Estimates from a network trained on simulations for real and hypothetical materials

ML-r2SCAN gives Ta7Cu6B8 (R-3m) a room-temperature resistivity of 30.7 uOhm cm.

ML-r2SCAN+rVV10, averaged at 300 K predicts that CdBe2Se3 (Fdd2) has an average effective mass of holes of 0.74 mₑ.

ML-RPBE predicts that the (131) surface of Mg3Pt2Zn (Cmmm) has a H adsorption energy (RPBE) of -0.26 eV.

ML-r2SCAN+U and HSE06 gives Sr2La2CoW2O12 (R3m) a total (electronic + ionic) dielectric constant of 32.2.

ML-r2SCAN+rVV10 predicts that amorphous Si75Al25 oxynitride with 46% N (remark: a learned potential made the glass) has a mass density (ρ) of 2.83 g/cm³.

ML-r2SCAN predicts that TmAl3Mo6O24 (P21/c) (remark: without LO-TO splitting) has an ω_max(Γ) of 1046 cm⁻¹.

ML-RPBE predicts that the (101) surface of PuCo2SiAs2 (Pmn21) has a H adsorption energy (RPBE) of -0.42 eV.

ML-r2SCAN+rVV10 with HSE06 band edges predicts that the cubic NaBr(100)/orthorhombic LaCrO3(001) heterointerface has a valence-band offset (NaBr minus LaCrO3) of -1.14 eV.

ML-HSE06 + SOC predicts that the Ge/Ge0.84375Si0.15625 heterojunction on a (110) GaAs substrate (remark: this method failed a lab check) has a valence-band offset (Ge minus Si0.15625Ge0.84375) of 0.10 eV.

ML-r2SCAN+rVV10 with HSE06 band edges gives the cubic NaCl(100)/cubic CdTe(111)B heterointerface, lattice match 2 a valence-band offset (NaCl minus CdTe) of -3.03 eV.

ML-HSE06 gives SrSe2Si (R-3m) a predicted bandgap energy of 1.53 eV.

ML-r2SCAN gives La2BN3 (C2/m) a predicted bandgap energy of 1.31 eV.